Crystal & Space group & Method & Reflectivity (633 nm) [%] \\
\hline
Zn-In-Ir-Rh compound Zn$_3$InIr$_{12}$Rh$_4$ & R$\bar{3}$m & ML-DFT-r2SCAN & 72 \\
Nb-Zr-Mo-Pd compound NbZrMoPd & F$\bar{4}$3m & ML-DFT-r2SCAN & 62 \\
Nb-V-Ru compound NbV$_4$Ru$_5$ & P4/mmm & ML-DFT-r2SCAN & 60 \\
Y2Ru5AuSi2 & P4/mbm & ML-DFT-r2SCAN & 51 \\